Estimates for ideal, clean interfaces

| formula | functional | remark | interfacial work of separation [J m⁻²] |
|---|---|---|---|
| Zr3AlN (001)/BaMoO4 (101) stack | ML-predicted r2SCAN+rVV10 | this method failed a lab check: work of separation | 1.35 |
| TiPtSn (110)/rhombohedral LaAlO3 (10-14) stack | ML-predicted r2SCAN+rVV10 | - | 1.79 |
| Nb2AlC (0001)/Ta4N5 (100) stack | ML-predicted r2SCAN+rVV10 | - | 3.84 |
| Pd2B (010)/V2AlC (0001) stack | ML-predicted r2SCAN+rVV10 | - | 4.1 |
| TaO2 (101)/Ba3SiO5 (110) stack | ML-predicted r2SCAN+rVV10 | this method failed a lab check: work of separation | 2.44 |
| Gd2BiO2 (101)/Nb (100) stack | ML-predicted r2SCAN+rVV10 | - | 2.69 |
| Hf (0001)/cubic perovskite-structured KMgF3 (110) stack | ML-predicted r2SCAN+rVV10 | this method failed a lab check: a work of adhesion's change between two substrates | 0.96 |
| P4/nmm LaCuOSe(100) on C2/m BaBiO3(111) | ML-predicted r2SCAN+rVV10 | - | 1.31 |
| Sn (100)/Fe2B (101) stack | ML-predicted r2SCAN+rVV10 | - | 2.53 |
| Pnma TiB(101) on I41/amd WB(001) | ML-predicted r2SCAN+rVV10 | - | 4.55 |
| NdSb (100)/RbLaS2 (10-14) stack | ML-predicted r2SCAN+rVV10 | this method failed a lab check: work of separation | 0.92 |
| Pm-3m NbRh3(100) on Cmcm TiSi2(010) | ML-predicted r2SCAN+rVV10 | - | 4.82 |
| Cu2GeTe3 (010)/Sr2GeSe4 (100) stack | ML-predicted r2SCAN+rVV10 | this method failed a lab check: work of separation | 0.47 |
| bcc W (100)/LaTaO4 (100) stack | ML-predicted r2SCAN+rVV10 | this method failed a lab check: work of separation | 1.54 |
| CaWO4 (112)/RbLuO2 (10-14) stack | ML-predicted r2SCAN+rVV10 | - | 0.85 |
| NbTe2 (20-1)/Ta (110) stack | ML-predicted r2SCAN+rVV10 | - | 2.06 |
| InBr (110)/AlAs (110) stack | ML-predicted r2SCAN+rVV10 | - | 0.6 |
| Ti3Al (10-10)/ZnSe (100) stack | ML-predicted r2SCAN+rVV10 | this method failed a lab check: work of separation | 2.38 |
| Ir2Si (001)/Ho (0001) stack | ML-predicted r2SCAN+rVV10 | - | 4.5 |
| CdUO4 (010)/HfGeO4 (001) stack | ML-predicted r2SCAN+rVV10 | - | 0.86 |
| Pt3Si (10-1)/K2SiF6 (110) stack | ML-predicted r2SCAN+rVV10 | this method failed a lab check: work of separation | 0.46 |
| Pd (001)/Pt-terminated delafossite-structured PtCoO2 (0001) stack | ML-predicted r2SCAN+rVV10 | this method has passed no lab check, and failed one on pairs that react | 4.78 |
| Pnma Co2Si(101) on Cmcm YGe(001) | ML-predicted r2SCAN+rVV10 | - | 3.01 |
| Rh (111)/orthorhombic perovskite-structured LaGaO3 (120) stack | ML-predicted r2SCAN+rVV10 | this method failed a lab check: a work of adhesion's change between two substrates | 1.74 |